Machine-learning estimates for known or invented materials:

We ran ML-r²SCAN on Zn6CuNi5 (space group Cmmm) and found that its rms Fermi velocity is 8.0 ×10⁵ m/s.
When CoKH (space group Cm) is calculated with ML-r²SCAN, the rms Fermi velocity is 2.52 ×10⁵ m/s.
We ran ML-r²SCAN on IrAgGaAlSc2 (space group C2) and found that its rms Fermi velocity is 3.34 ×10⁵ m/s.
When PtBaSi3 (space group I4mm) is calculated with ML-r²SCAN, the rms Fermi velocity is 6.96 ×10⁵ m/s.
When Cu3Sc9ZrO4 (space group I-4m2) is calculated with ML-r2SCAN+rVV10, the rms Fermi velocity is 2.01 ×10⁵ m/s.
When ThMn4Cu3O12 (space group Im-3) is calculated with ML-r2SCAN+U, the rms Fermi velocity is 3.73 ×10⁵ m/s.
When W8Sn3Ni5Cr (space group C2/m) is calculated with ML-r²SCAN, the rms Fermi velocity is 2.47 ×10⁵ m/s.
When Sn2GaZr19 (space group P4/nbm) is calculated with ML-r²SCAN, the rms Fermi velocity is 2.38 ×10⁵ m/s.
When Sr11La (space group P6/mmm) is calculated with ML-r²SCAN, the rms Fermi velocity is 2.50 ×10⁵ m/s.
When Al8Mn4Tb (space group I4/mmm) is calculated with ML-r²SCAN, the rms Fermi velocity is 3.58 ×10⁵ m/s.
We ran ML-r²SCAN on Sc6GaAs2Te3 (space group C2/m) and found that its rms Fermi velocity is 4.55 ×10⁵ m/s.
We ran ML-r²SCAN on Rh6IrCr (space group I4/mmm) and found that its rms Fermi velocity is 5.03 ×10⁵ m/s.
We ran ML-r²SCAN on AlBaSi (space group P63/mmc) and found that its rms Fermi velocity is 4.85 ×10⁵ m/s.
We ran ML-r²SCAN on Pd4TiZr2P4 (space group Pm) and found that its rms Fermi velocity is 2.37 ×10⁵ m/s.
When Sc5In2Te2 (space group Cmcm) is calculated with ML-r2SCAN+rVV10, the rms Fermi velocity is 2.05 ×10⁵ m/s.
When SnGaMg14 (space group I4/mmm) is calculated with ML-r²SCAN, the rms Fermi velocity is 9.2 ×10⁵ m/s.
We ran ML-r²SCAN on SnIn2Pd3Y3 (space group Amm2) and found that its rms Fermi velocity is 4.38 ×10⁵ m/s.
When Pt12Zn7AlHf7N (space group P-62m) is calculated with ML-r²SCAN, the rms Fermi velocity is 3.73 ×10⁵ m/s.
We ran ML-r²SCAN on Pt2Rh5Ni2 (space group P-1) and found that its rms Fermi velocity is 2.96 ×10⁵ m/s.
We ran ML-r2SCAN+rVV10 on La4KS5 (space group C2/m) and found that its rms Fermi velocity is 4.92 ×10⁵ m/s.
We ran ML-r²SCAN on Ni6Ti5Zr (space group Cmmm) and found that its rms Fermi velocity is 2.99 ×10⁵ m/s.
When Sn6Ga12Ag (space group R-3) is calculated with ML-r²SCAN, the rms Fermi velocity is 7.55 ×10⁵ m/s.
We ran ML-r²SCAN on ZrSc3Ga3Si3Ni8 (space group Pmc21) and found that its rms Fermi velocity is 2.85 ×10⁵ m/s.
We ran ML-r²SCAN on Ga2Rh3Ni (space group P-3m1) and found that its rms Fermi velocity is 4.22 ×10⁵ m/s.